manganese copper nitride [No. 221], Mn and Cu on each other's sites, charge: 0 / ML-r2SCAN / energy to exchange two nearby atoms: 1.64 eV
strontium gallate [No. 33], Sr and Ga on each other's sites, charge: 0 / ML-r2SCAN / energy to exchange two nearby atoms: 3.07 eV